Note: every value here is a machine-learned estimate of the named method's result; none was calculated or measured. Some random noise has been added.

We report the ML-predicted r2SCAN impurity-modified work of separation for Ag(111)/RuO2(110) with an amount of O equivalent to 0.60 ML between film and substrate (remark: not checked against measurements) as 1.2 J/m².
The ML-predicted r2SCAN number for the relaxed work of adhesion of Mo(110)/Mo-ended SrMoO3(001) with F at 6.4 atoms per nm² between film and substrate (remark: not checked against measurements) is 1.05 J/m².
Result for the TiAl(101)/Pd-ended PdCoO2(0001) junction incorporating an amount of C equivalent to 0.80 ML (remark: this method has passed no lab check, and failed one on pairs that react), ML-predicted r2SCAN+rVV10 level, interfacial work of separation (both surfaces relaxed, impurity retained by the one that binds it more strongly): 3.9 J/m².
The table lists the ML-predicted r2SCAN impurity-modified work of separation for the In(101)/B-ended TaB2(0001) junction incorporating an amount of Cr equivalent to 0.50 ML (remark: not checked against measurements) as 1.9 J/m².
